Machine-learning estimates, not calculations

crystal; theory; remark; work of separation [J/m²]
tetragonal ZrAl3(101) on top of orthorhombic VB(010); ML-r²SCAN+rVV10; -; 4.09
tetragonal Ti4O5(101) on top of orthorhombic Ag3PS4(010); ML-r²SCAN+rVV10; this method failed a lab check: work of separation; 2.93
orthorhombic ZrGe(110) on top of tetragonal CuGaSe2(110); ML-r²SCAN+rVV10; this method failed a lab check: work of separation; 1.35
Fm-3m HoS(100) on Pm-3m Ti3InN(100); ML-r²SCAN+rVV10; -; 1.86